Estimates, from a fitted model

# ML-estimated static dielectric constant; ML-estimated atomic volume [Å³ per atom]; ML-estimated band gap [eV]; ML-estimated heat of formation [eV/atom]
TaGdTi2O8 33 11.8 3.81 -3.40
MoHf0.3Ge0.7S4 14 21 1.40 -0.81
Mg1.8Ni0.22SiO4 6.9 10.2 5.74 -3.07
Ca3LaNb3O12 34 13.0 4.27 -3.29
CaCo0.92Al0.16Si1.67C0.25O6 8 11.3 3.91 -2.81
CsLaTa2O7 53 15.5 3.84 -3.20
Ba2NdTaFeO7 27 14.3 1.83 -3.10
Ba1.8Pb0.2InNbMo0.02O6.06 43 14.4 3.32 -2.83
SrLaO3 25 16.7 4.52 -3.24
Ca2Ge2NiO7 13 13.2 4.09 -2.40
Ba3NiP2O9 11 13.9 4.51 -2.93
CaGaNO4 9 13.0 3.53 -1.85
B2GeO5 5.4 10.8 6.29 -2.42
Zn3(SeO3)3H2O [#2] 8 12.9 4.61 -1.25
PbZr0.43Ti0.57O3 330 13.5 3.60 -2.59
KBiTeWO8 [I41/a] 27 14.2 3.06 -1.68
Ba0.5Sr0.5Ti0.2Zr0.8O3 80 13.9 3.84 -3.59
KZnAsO4 6.8 15.8 4.90 -1.87
LiSiTlO4 10 11.8 3.50 -2.17
K0.4Na0.6ClO4 5.8 14.3 7.85 -0.69
LiF0.7Br0.3 10 12.2 8.87 -2.75
Tb2Se3 20 25 1.77 -2.11
CoGeO2 12 12.2 2.11 -1.35
Ba3CuNb2O9 [#164] 36 13.6 2.54 -2.94